Surrogate-model predictions

## YIr2(111)/W2C(010)
estimated r²SCAN+rVV10 results
work of separation: 4.4 J/m^2

## P-3m1 TiSe2(0001) on P4/nmm TaMoN(001)
estimated r²SCAN+rVV10 results
work of separation: 1.4 J/m^2

## W5Si3(110)/ZnAl2S4(100)
estimated r²SCAN+rVV10 results
remark: this method failed a lab check: work of separation
work of separation: 2.2 J/m^2

## Mo2C(101)/Mo3Ge(111)
estimated r²SCAN+rVV10 results
work of separation: 5.1 J/m^2

## Im-3m Fe(110) on Fm-3m ScSe(100)
estimated r²SCAN+rVV10 results
work of separation: 2 J/m^2

## TiGe2(010)/MgTi2O5(001)
estimated r²SCAN+rVV10 results
remark: this method failed a lab check: work of separation
work of separation: 0.8 J/m^2

## KPrO2(10-14)/GdNbO4(010)
estimated r²SCAN+rVV10 results
work of separation: 1 J/m^2

## Pm-3m Ti3InN(111) on Fm-3m CoSi2(111)
estimated r²SCAN+rVV10 results
work of separation: 3.6 J/m^2

## ThRh3(110)/Cd(10-11)
estimated r²SCAN+rVV10 results
work of separation: 3.2 J/m^2

## PrH2(111)/GdAlO3(110)
estimated r²SCAN+rVV10 results
remark: this method failed a lab check: work of separation
work of separation: 1.4 J/m^2

## Cu(001)/Co-ended CoSi(111) (FeSi type) interface
estimated r²SCAN+rVV10 results
remark: this method has passed no lab check, and failed one on pairs that react
work of separation: 3 J/m^2

## Bi2Ir2O7(111)/PtSe2(0001)
estimated r²SCAN+rVV10 results
work of separation: 1.2 J/m^2

## YRh2(110)/rhombohedral Ga2O3(10-11)
estimated r²SCAN+rVV10 results
remark: this method failed a lab check: work of separation
work of separation: 2.8 J/m^2

## K(110)/YVO4(100) (zircon type) interface
estimated r²SCAN+rVV10 results
remark: this method failed a lab check: a work of adhesion's change between two substrates
work of separation: 0.7 J/m^2

## WN(10-12)/Ti4O5(001)
estimated r²SCAN+rVV10 results
work of separation: 3.7 J/m^2

## I-42d CuGaSe2(101) on P-3m1 ThCu2P2(0001)
estimated r²SCAN+rVV10 results
work of separation: 0.7 J/m^2